This document contains no calculations or measurements, only machine-learned estimates of what each named method would give. Some random noise has been added.

Using ML-r2SCAN, we find that the work of separation (relaxed, with the impurity staying on whichever surface gives the lower energy) for the Pt(001)/scheelite-type SrMoO4(112) boundary decorated with 1.2e15 atoms/cm² of B (remark: not checked against measurements) is 0.61 J/m2.
We report the ML-r2SCAN relaxed separation energy per unit area for the Ga(010)/rutile-type TiO2(110) junction incorporating an amount of O equivalent to 1.67 ML (remark: not checked against measurements) as 1.63 J/m².
The ML-r2SCAN+rVV10 prediction for the relaxed film-substrate work of separation of the Cu(111)/X1 oxyorthosilicate-type La2SiO5(100) junction incorporating Mn at a dose of 4.8e14 cm^-2 (remark: this method failed a lab check: a work of adhesion's change between two substrates) is about 1.51 J/m².
For the TiAl(101)/AlF3(01-12) (rhombohedral trifluoride structure) boundary decorated with a sheet density of 4.2e14 H atoms per cm² (remark: not checked against measurements), the ML-r2SCAN work of separation (relaxed, with the impurity staying on whichever surface gives the lower energy) is 0.5 J/m2.
Estimated relaxed work of separation (impurity left on the energetically preferred surface) for the Ag(111)/C40-type VSi2(11-21) stack with 1.9e14 B atoms per square centimetre between the layers (remark: this method has passed no lab check, and failed one on pairs that react) (ML-r2SCAN+rVV10): 2.2 J/m².
We consider La(111) deposited over 5.3 F atoms per square nanometre on Ti2N(101) (anti-rutile structure) (remark: this method has passed no lab check, and failed one on pairs that react), for which the ML-r2SCAN+rVV10 relaxed interfacial work of separation is about 1.88 J/m2.
The ML-r2SCAN+rVV10 result for the work of separation after relaxation of a film of RuAl(110) on ζ-Fe2N-type Mo2C(111) with an amount of O equivalent to 0.75 ML at the interface (remark: this method has passed no lab check, and failed one on pairs that react) is 2.2 J/m2.
Entry for the Fe(110)/β-NaFeO2-type MgSiN2(100) interface after the addition of a sheet density of 9.4e14 H atoms per cm² (remark: not checked against measurements): ML-r2SCAN separation energy per unit area (after relaxation, impurity kept on the side that minimizes the energy) = about 1.64 J/m².
For a layer of Ag(111) on a substrate of WB(112) (α-MoB structure) with Cl at an areal density of 2.6 nm^-2 sandwiched between them (remark: not checked against measurements), the relaxed work of separation (impurity left on the energetically preferred surface) at the ML-r2SCAN level of theory is about 0.8 J/m2.
Property: relaxed work of separation (cost per unit area of detaching the film, with the impurity on the more favourable face); system: the Ru(0001)/Zr-ended CaZrO3(010) (orthorhombic perovskite structure) stack with a sheet density of 6.2e14 O atoms per cm² between the layers (remark: this method failed a lab check: a work of adhesion's change between two substrates); ML-r2SCAN+rVV10 value: 1.20 J/m².
For the Cr(110)/orthorhombic perovskite-type LaScO3(100) interface after the addition of 4.4 S atoms per square nanometre (remark: this method failed a lab check: a work of adhesion's change between two substrates), the ML-r2SCAN+rVV10 relaxed work of adhesion is 1.2 J/m2.
ML-r2SCAN | NiAl(110) deposited over 7.5e14 atoms/cm² of N on Ta-ended Ta2B(001) (CuAl2 structure) (remark: not checked against measurements) | work of separation (relaxed separated slabs minus the joined interface, per unit area, with the impurity on its preferred side) | about 1.5 J/m²
For a layer of W(110) on a substrate of TaN(110) (rock salt structure) with 7.3e14 Cr atoms per square centimetre sandwiched between them (remark: this method has passed no lab check, and failed one on pairs that react), we find the ML-r2SCAN+rVV10 work of separation (relaxed separated slabs minus the joined interface, per unit area, with the impurity on its preferred side) to be 5.84 J/m2.
Here the relaxed film-substrate work of separation for the Pt(001)-on-rock salt-type MgO(110) interface carrying 2.0 atoms/nm² of C (remark: not checked against measurements) is given by ML-r2SCAN as 1.7 J/m².
